Calculated results with some random noise added

At the approximate DFT-HSE06 level, a vacancy–In defect pair (Va_O–In_Ga) in monoclinic gallium oxide shows a binding energy (positive if they attract) (In_Ga(0) + v_O(0) → In_Ga–v_O(0)) of 0.07 eV.
At the approximate DFT-HSE06 level, a Ca–Ca defect pair (Ca_Al–Ca_Al) in corundum (alumina) shows a transition level above valence band (0/-1) of 1.81 eV.
At the approximate DFT-HSE06 level, Y on Al's site next to interstitial N in wurtzite AlN (P63mc) shows a transition level above valence band (+1/0) of 2.11 eV.
According to approximate DFT-HSE06, a Si–Si defect pair (Si_Hf–Si_Hf) in baddeleyite-type hafnium oxide has a binding energy (positive if they attract) (between neutral defects) of 0.55 eV.
At the approximate DFT-HSE06 level, a vacancy–Be defect pair (Va_Ga–Be_Ga) in wurtzite gallium nitride (remark: Be_Ga–v_Ga(+1) can rearrange into a lower defect; the host may rearrange around Be_Ga–v_Ga(+1); Be_Ga–v_Ga(0) can rearrange into a lower defect; Be_Ga–v_Ga can rearrange into a lower defect) shows a transition level above valence band (+1/0) of 0.33 eV.
According to approximate DFT-HSE06, a F–P defect pair (F_i–P_C) in 4H-silicon carbide (remark: P_C–F_i(+2) is lower with its parts further apart) has a binding energy (positive if they attract) (Fermi level at the valence band's top) of -0.68 eV.
At the approximate DFT-HSE06 level, a Si–P defect pair (Si_Hf–P_Si) in zircon-type hafnium silicate shows a transition level above valence band (+1/0) of 5.12 eV.